Q: What does ML-r2SCAN meta-GGA give for NaPt3AgB (sodium platinum silver boride) in P6/mmm?
A: The resistivity at 300 K is 9.6 μΩ cm.

Q: What does ML-r2SCAN meta-GGA give for SrCu4Cd2 intermetallic in I4/mmm?
A: The resistivity at 300 K is 12.5 μΩ cm.

Task: estimate the ML-GGA-PBEsol result for La3AgSn in C2/m.
Answer: resistivity at 300 K 190 μΩ cm

Q: What does ML-r2SCAN meta-GGA give for Mn7C (manganese carbide) in Cmmm?
A: The resistivity at 300 K is 55 μΩ cm.

Task: estimate the ML-GGA-PBEsol result for Zr12Ta5CN14 in Amm2.
Answer: resistivity at 300 K 25.6 μΩ cm

Task: estimate the ML-r2SCAN meta-GGA result for HfGe2 (hafnium germanide) in Fddd.
Answer: resistivity at 300 K 13.0 μΩ cm

Task: estimate the ML-r2SCAN meta-GGA result for DyFeSi in P4/nmm.
Answer: resistivity at 300 K 66 μΩ cm

Q: What does ML-r2SCAN meta-GGA give for ScBaGa intermetallic in P-62m?
A: The resistivity at 300 K is 142 μΩ cm.

Task: estimate the ML-r2SCAN meta-GGA result for Hf3NbGe5B in Pca21.
Answer: resistivity at 300 K 28.8 μΩ cm

Task: estimate the ML-r2SCAN meta-GGA result for BiCd9Ga4 intermetallic in I4/mcm.
Answer: resistivity at 300 K 34.1 μΩ cm

Q: What does ML-r2SCAN meta-GGA give for HoZnC4 (holmium zinc carbide) in Pbam?
A: The resistivity at 300 K is 18.9 μΩ cm.

Q: What does ML-GGA-PBEsol give for RhIrGe4 in C2/c?
A: The resistivity at 300 K is 56 μΩ cm.

Task: estimate the ML-r2SCAN meta-GGA result for Zr9Co2B12P7 in F-43m.
Answer: resistivity at 300 K 44.0 μΩ cm

Q: What does ML-r2SCAN meta-GGA give for Ta2N (tantalum nitride) in Fd-3m?
A: The resistivity at 300 K is 51 μΩ cm.

Task: estimate the ML-PBEsol + spin-orbit coupling result for Pd5AlP (palladium aluminum phosphide) in P4/mmm.
Answer: resistivity at 300 K 15.9 μΩ cm

Task: estimate the ML-r2SCAN meta-GGA result for HfCuSb2 (hafnium copper antimonide) in P4/nmm.
Answer: resistivity at 300 K 28.2 μΩ cm

Q: What does ML-r2SCAN meta-GGA give for Nb2ZnC (niobium zinc carbide) in P63/mmc?
A: The resistivity at 300 K is 54 μΩ cm.

Task: estimate the ML-r2SCAN meta-GGA result for SnSbTe4 in C2/m.
Answer: resistivity at 300 K 57 μΩ cm

Q: What does ML-r2SCAN meta-GGA give for Ti12Ir3As (titanium iridium arsenide) in P-3?
A: The resistivity at 300 K is 224 μΩ cm.

Task: estimate the ML-PBEsol + spin-orbit coupling result for Sc2IrIn8 intermetallic in P4/mmm.
Answer: resistivity at 300 K 22.3 μΩ cm

Task: estimate the ML-r2SCAN meta-GGA result for Mg4AuHg intermetallic in Pmc21.
Answer: resistivity at 300 K 10.0 μΩ cm

Task: estimate the ML-PBEsol + spin-orbit coupling result for ZrPd4Pt4Pb in I4mm.
Answer: resistivity at 300 K 21.9 μΩ cm

Task: estimate the ML-GGA-PBEsol result for NiAu7Zn4 intermetallic in P-1.
Answer: resistivity at 300 K 12.4 μΩ cm

Task: estimate the ML-PBEsol + spin-orbit coupling result for LiCr2Te4 (lithium chromium telluride) in Fd-3m.
Answer: resistivity at 300 K 88 μΩ cm

Q: What does ML-r2SCAN meta-GGA give for Ca2Al in Pnma?
A: The resistivity at 300 K is 85 μΩ cm.

Task: estimate the ML-GGA-PBEsol result for LiSe (lithium selenide) in Fm-3m.
Answer: resistivity at 300 K 26.4 μΩ cm

Q: What does ML-r2SCAN meta-GGA give for Ba3Ca10Sn6B4 (barium calcium tin boride) in P63/mcm?
A: The resistivity at 300 K is 144 μΩ cm.

Task: estimate the ML-GGA-PBEsol result for Ti2TaInC2 (titanium tantalum indium carbide) in P63/mmc.
Answer: resistivity at 300 K 16.7 μΩ cm

Q: What does ML-r2SCAN meta-GGA give for TbLiSb2 in P4/nmm?
A: The resistivity at 300 K is 27.9 μΩ cm.

Q: What does ML-r2SCAN meta-GGA give for Ag2Sb9PtAu15 in Imm2?
A: The resistivity at 300 K is 42.4 μΩ cm.

Task: estimate the ML-PBEsol + spin-orbit coupling result for 1T-IrTe2.
Answer: resistivity at 300 K 36.2 μΩ cm

Task: estimate the ML-r2SCAN meta-GGA result for Ca4La3Y3Al2Ni2 in P4mm.
Answer: resistivity at 300 K 108 μΩ cm